Approximate values from a learned model for real and hypothetical materials

Compound	Symmetry	Method	Bulk resistivity times mean free path along the axis where the product is largest [×10⁻¹⁶ Ω m²]
Sc<sub>2</sub>AuIn	Pmma, No. 51	ML-DFT-r2SCAN	26.4